Task: estimate the ML-HSE06 hybrid DFT result for Sr2CaAs2 in P2.
Answer: estimated direct band gap 1.9 eV

Q: What does ML-r²SCAN+rVV10 give for cubic antiperovskite Ba$_3$NBi?
A: The magnetic moment per atom is 0.00 Bohr magnetons per atom.